Hf1 Pd2 Rh1 (space group #123) by ML-r2SCAN -> plasma frequency ω_p 4.44 eV
Cu1 La4 Se2 (space group #164) by ML-r2SCAN -> plasma frequency ω_p 2.23 eV
La3 Si4 Zn4 (space group #71) by ML-r2SCAN -> plasma frequency ω_p 3.04 eV
Fe1 Ga6 Li2 (space group #189) by ML-r2SCAN -> plasma frequency ω_p 3.71 eV
Be2 Ir7 Zr6 (space group #166) by ML-r2SCAN -> ħω_p (r²SCAN) 3.44 eV
Ir1 Pd2 Sn3 Y3 (space group #189) by ML-r2SCAN -> plasma frequency ω_p 3.33 eV
Y3Ag5Te9S3 (space group Cmce) by ML-r²SCAN+rVV10 -> plasma frequency ω_p 3.11 eV
Ni2ZnIn2 (space group P-3m1) by ML-r2SCAN -> plasma frequency ω_p 5.80 eV